Properties predicted by machine learning for real and hypothetical materials (not simulated directly).

| Crystal | Theory | Ideal work of separation (unrelaxed) [J/m²] |
|---|---|---|
| 1L WSe₂/ZrSiS | ML-r2SCAN+rVV10 | 0.31 |
| 1L ZrS₃/Al(110) | ML-r2SCAN+rVV10 | 1.38 |